Pt3Zn2Ga [No. 65] was studied in ML-DFT-r2SCAN, where its first (lowest) plasmon energy equals 17.3 eV.

Within ML-r²SCAN+U shifted to the HSE06 gap, Ba3Th4(PO4)6 [No. 4] is found to have an absorption threshold for vertical transitions at α = 1 μm⁻¹ of 4.73 eV.

Within ML-r²SCAN+rVV10 with HSE06 band edges, substitutional aluminum on the gallium site (Al_{Ga}) in CuGa2AsTe2 [No. 119] (in the growth regime where the defect forms most readily) (remark: further charges may be stable) is found to have a formation energy at the VBM for charge state 0 of 0.08 eV.

V3Cd2N [P4132] was studied in ML-DFT-r2SCAN, where its bulk modulus equals 161 GPa.